# A fitted model's guesses for known or invented materials

compound, symmetry, case, functional, remark, result
trigonal La2O3(0001)/cubic Sc2O3(100) heterojunction, -, -, ML-r2SCAN+rVV10 with HSE06 band edges, -, VBM of La2O3 relative to Sc2O3 0.51 eV
Ga4Sn3S12, Cmmm, S vacancy, ML-HSE06, further charges may be stable, (+/0) level relative to the valence band maximum 1.23 eV
Rh2Ir2ZnSr2, No. 157, -, ML-r²SCAN, -, modulus of elasticity in shear 34.2 GPa
"Si-Mg-La-O-N glass (cation ratio Si:Mg:La = 53:28:19, N/(N+O) = 0.38)", -, -, an ML model of a learned potential, -, ρ_mass 3.75 g cm⁻³
MnCo3Se4, No. 115, -, ML-r2SCAN+rVV10, -, electron effective mass m* 2.16 m0
TaCo2, I4/mmm, "neutral Co vacancy, Co-rich", ML-LDA, -, formation enthalpy 1.93 eV
CdO2, No. 205, "(100) slab, from the bulk band edges", ML-r²SCAN, -, E_vac − E_VBM 5.13 eV
SrZrAs2O8, No. 164, -, ML-HSE06, -, electronic part of the relative permittivity (εel) 2.97